Estimates for ideal, clean interfaces

crystal & method & remark & work of separation [J/m²] \\
\hline
Pnma TiB(001) on P4/mmm FeNi(101) & ML-estimated r²SCAN+rVV10 & - & 4.28 \\
α-Ga(001)/orthorhombic HfSi(001) interface & ML-estimated r²SCAN+rVV10 & - & 2.03 \\
δ-NbN(100)/NaTl-type LiGa(110) interface & ML-estimated r²SCAN+rVV10 & - & 1.55 \\
hexagonal Nb5N6(10-12)/cementite-type Cr3C(010) interface & ML-estimated r²SCAN+rVV10 & - & 4.28 \\
cubic Fe(110)/cubic Ir3Ge7(110) interface & ML-estimated r²SCAN+rVV10 & - & 3.58 \\
Fm-3m BaTe(100) on P-42m AgIn5Se8(001) & ML-estimated r²SCAN+rVV10 & - & 0.44 \\
anti-Ruddlesden-Popper Ca4P2O(001)/trigonal B2O3(01-11) interface & ML-estimated r²SCAN+rVV10 & - & 0.81 \\
C15 NdPt2(110)/monoclinic Sr2Ru3O10(10-1) interface & ML-estimated r²SCAN+rVV10 & - & 4.01 \\
hexagonal WC(10-11)/orthorhombic Ni2Ge(100) interface & ML-estimated r²SCAN+rVV10 & - & 4.18 \\
CuZn(110)/PbF2(111) stack & ML-estimated r²SCAN+rVV10 & this method failed a lab check: a work of adhesion's change between two substrates & 0.57 \\
MAX-phase Zr2InN(0001)/cubic FeCo(110) interface & ML-estimated r²SCAN+rVV10 & - & 4.7 \\
hexagonal MgB2(10-10)/monoclinic AlNbO4(001) interface & ML-estimated r²SCAN+rVV10 & this method failed a lab check: work of separation & 1.57 \\
Sc(0001)/Sn-terminated SrSnO3(010) stack & ML-estimated r²SCAN+rVV10 & this method failed a lab check: a work of adhesion's change between two substrates & 5.75 \\
rhombohedral BaTiO3(11-20)/orthorhombic Na3AgO2(110) interface & ML-estimated r²SCAN+rVV10 & - & 1.19 \\
tetragonal CuGaSe2(101)/rhombohedral Sr2NI(0001) interface & ML-estimated r²SCAN+rVV10 & - & 0.27 \\
I4/mcm Ta2Ni(110) on Pm-3m FeCo(110) & ML-estimated r²SCAN+rVV10 & - & 5.06 \\
L12 ScRh3(100)/rhombohedral Pd20Te7(01-12) interface & ML-estimated r²SCAN+rVV10 & - & 3.37 \\
fcc Cu(110)/rhombohedral NdAlO3(10-14) interface & ML-estimated r²SCAN+rVV10 & this method failed a lab check: work of separation & 1.16 \\
orthorhombic HfSi(110)/β-BaCu4S3(010) interface & ML-estimated r²SCAN+rVV10 & this method failed a lab check: work of separation & 1.29 \\
cubic ZrRh3(111)/columbite MgNb2O6(100) interface & ML-estimated r²SCAN+rVV10 & this method failed a lab check: work of separation & 1.68 \\
hexagonal Cd(0001)/rhombohedral SmSI(0001) interface & ML-estimated r²SCAN+rVV10 & this method failed a lab check: work of separation & 0.29 \\
Ba(110)/TaC(001) stack & ML-estimated r²SCAN+rVV10 & this method has passed no lab check, and failed one on pairs that react & 1.35 \\
P63mc MoN(11-20) on Pnma LaBO3(011) & ML-estimated r²SCAN+rVV10 & this method failed a lab check: work of separation & 1.76 \\
tetragonal TiSb2(101)/cubic Ir(111) interface & ML-estimated r²SCAN+rVV10 & - & 3.35 \\